ML-DFT-r2SCAN predicts that SrZn(SeN2)2 [Pbca] has a stabilisation energy of the electron polaron of 113 meV. ML-r2SCAN+rVV10 and r2SCAN predicts that triclinic TlAg2ICl6 [P1] has a stabilisation energy of the electron polaron of 45 meV. ML-r2SCAN+rVV10 and r2SCAN gives Sr2HfSe2S2 [I4/mmm] a stabilisation energy of the electron polaron of 47 meV. ML-DFT-r2SCAN predicts that rhombohedral CdAl4As4Se [R3m] has a stabilisation energy of the electron polaron of 14 meV. ML-DFT-r2SCAN predicts that orthorhombic LiMoN2H [Pbcm] has a stabilisation energy of the electron polaron of 57 meV. ML-DFT-r2SCAN gives cubic HfV2O7 [Pa-3] a stabilisation energy of the electron polaron of 217 meV. ML-r2SCAN+rVV10 and r2SCAN predicts that monoclinic LaMnInSe3 [P2_1/m] has a stabilisation energy of the electron polaron of 44 meV. ML-DFT-r2SCAN gives monoclinic LaAu(AlO3)2 [C2/c] a stabilisation energy of the electron polaron of 253 meV. ML-DFT-r2SCAN predicts that La5Y3O12 [I212121] has a stabilisation energy of the electron polaron of 151 meV. ML-DFT-r2SCAN predicts that rhombohedral Gd6UO12 [R-3] has a stabilisation energy of the electron polaron of 308 meV. ML-DFT-r2SCAN gives monoclinic Ba2Mg9TiO13 [C2] a stabilisation energy of the electron polaron of 378 meV. ML-r2SCAN+rVV10 and r2SCAN gives monoclinic Ba2Cu2USe5 [C2/m] a stabilisation energy of the electron polaron of 41 meV. ML-DFT-r2SCAN predicts that AgAlSeS [Cc] has a stabilisation energy of the electron polaron of 17 meV. ML-DFT-r2SCAN gives orthorhombic ordered Mg0.5Zn0.5S [Pmn2_1] a stabilisation energy of the electron polaron of 34 meV. ML-DFT-r2SCAN predicts that tetragonal Li16Nb2ON8 [P-42m] has a stabilisation energy of the electron polaron of 142 meV. ML-DFT-r2SCAN gives triclinic BaSrSb2O7 [P-1] a stabilisation energy of the electron polaron of 121 meV.